Neural-network predictions for materials that may not exist

We ran ML-DFT-r2SCAN on tetragonal Ba2InAu3Zn4 in P-4m2, no. 115 and found that its elastic constant (C13) is 54 GPa.

We ran ML-DFT-r2SCAN on hexagonal YPdSn in P-62m, no. 189 and found that its elastic constant (C13) is 82 GPa.

We ran ML-DFT-r2SCAN on hexagonal Ba3BAl3Ge2 in P-62m, no. 189 and found that its elastic constant (C13) is 29 GPa.

We ran ML-DFT-r2SCAN on monoclinic V3Pt2Al4 in C2/m, no. 12 and found that its elastic constant (C13) is 82 GPa.

When tetragonal Ta2VPd9 in P4/mmm, no. 123 is calculated with ML-DFT-r2SCAN, the elastic constant (C13) is 157 GPa.

When LaPdPtB2 in P63/mmc is calculated with ML-DFT-r2SCAN, the elastic constant (C13) is 112 GPa.

When orthorhombic La6RhZn5 in Immm, no. 71 is calculated with ML-DFT-r2SCAN, the elastic constant (C13) is 39 GPa.

When triclinic BTeSe2 in P1, no. 1 is calculated with ML-r²SCAN+rVV10, the elastic constant (C13) is 11 GPa.